Task: estimate the ML-DFT-r2SCAN result for La₂Ga₃Si₅ in Cmcm.
Answer: predicted band gap E_g 0.00 eV